Estimates for ideal, clean interfaces

P63/mmc Cr2AlC(0001) on P-4m2 InGaAs2(100) [zincblende (110)] by ML-estimated r²SCAN+rVV10 (remark: this method failed a lab check: work of separation) -> work of separation 2.9 J/m²
Pt(111) bonded to Ti-terminated Mn5Si3-type Ti5Si3(10−11) by ML-estimated r²SCAN+rVV10 (remark: this method has passed no lab check, and failed one on pairs that react) -> work of separation 5.4 J/m²
Mo3Si(110) on a CaF2(110) substrate by ML-estimated r²SCAN+rVV10 (remark: this method failed a lab check: work of separation) -> work of separation 1.3 J/m²
P63/mmc TlInS2(0001) on R-3m SrUO4(01-12) by ML-estimated r²SCAN+rVV10 -> work of separation 0.3 J/m²
Fe(110) bonded to Si-terminated caesium chloride-type RuSi(111) by ML-estimated r²SCAN+rVV10 (remark: this method has passed no lab check, and failed one on pairs that react) -> work of separation 3.9 J/m²
VFeSb(110) on an YSF(10-10) substrate by ML-estimated r²SCAN+rVV10 -> work of separation 1.5 J/m²
Mo(100) on a Ba3SnO(111) substrate by ML-estimated r²SCAN+rVV10 -> work of separation 2 J/m²
WTe2(001) on a TmAu(100) substrate by ML-estimated r²SCAN+rVV10 -> work of separation 1.6 J/m²